# Values estimated by a neural network for real and hypothetical materials (not calculations)

[ML-r2SCAN] Gd2ScInO6 (P21/c): optical permittivity ε_opt = 4.44
[ML-r2SCAN] BaYAgSe3 (P21/m): ε∞ (r2SCAN) = 6.32
[ML-r²SCAN and HSE06] Ag2MgSnSe4 (P-42m): optical permittivity ε_opt = 6.74
[ML-r2SCAN] Li2TlInS4 (I-4): ε∞ (r2SCAN) = 5.18
[ML-r²SCAN and r²SCAN+rVV10] ordered Mg0.8Hg0.2S (C2/m): optical permittivity ε_opt = 5.86
[ML-r²SCAN and HSE06] Mn4V6ON12 (I-43m): optical permittivity ε_opt = 9.2
[ML-r2SCAN] Cs2K2CrWO8 (P-3m1): optical permittivity ε_opt = 2.69
[ML-HSE06] Ba3InRhO6 (R-3c): optical permittivity ε_opt = 4.37
[ML-r2SCAN] SrLa2PtO5 (P4/mbm): ε∞ (r2SCAN) = 5.22
[ML-HSE06] Sr3Tm2O5Cl2 (I4/mmm): optical permittivity ε_opt = 3.28
[ML-r2SCAN] SF6 (Pnma): ε∞ (r2SCAN) = 1.86
[ML-HSE06] Sr2FeH6 (P6_3cm): optical permittivity ε_opt = 3.97
[ML-HSE06] Fe2V4O13 (P2_1/c): optical permittivity ε_opt = 4.06
[ML-r²SCAN and r²SCAN+rVV10] Sr4ZnBi2 (C222_1): optical permittivity ε_opt = 13.5
[ML-HSE06] K6MnTe4 (C2/m): optical permittivity ε_opt = 3.72
[ML-r2SCAN] KNaAgAsSe4 (I-4): ε∞ (r2SCAN) = 6.03
[ML-HSE06, on the structure from r²SCAN+rVV10] DySbSe3 (Pnma): ion-clamped dielectric constant from the HSE06 hybrid functional = 10.3
[ML-HSE06, on the structure from r²SCAN] AcFeO3 (P6_3/mmc): ion-clamped dielectric constant from the HSE06 hybrid functional = 4.91
[ML-r2SCAN] Be7CdSi4Sn4As16 (I-4): ε∞ (r2SCAN) = 11.0
[ML-HSE06] Ti3V10O16 (R-3m): optical permittivity ε_opt = 6.67
[ML-r2SCAN] GaP3O9 (Cc): ε∞ (r2SCAN) = 2.59
[ML-r²SCANh] K3YSb2O6 (P2_1/c): optical permittivity ε_opt = 3.30
[ML-r2SCAN] Ca2(SeO4)(OH)2 (C2/c): optical permittivity ε_opt = 2.79
[ML-r²SCAN+U] NiTcSb2O6 (C2/c): optical permittivity ε_opt = 6.23